Machine-learning estimates, not calculations

At the estimated hybrid DFT (HSE06) level, a W-for-Hf substitution neighboring an interstitial vanadium atom in m-HfO₂ shows a binding energy (positive if they attract) (Fermi level at mid-gap) of 0.04 eV.